Machine-learning estimates, not calculations

The S vacancy directly beside the Lu_Zn substitutional defect in zinc-blende ZnS was studied in ML-estimated HSE06, where its binding energy (positive if they attract) (Lu_Zn(+1) + v_S(-1) → Lu_Zn–v_S(0)) equals 1.51 eV.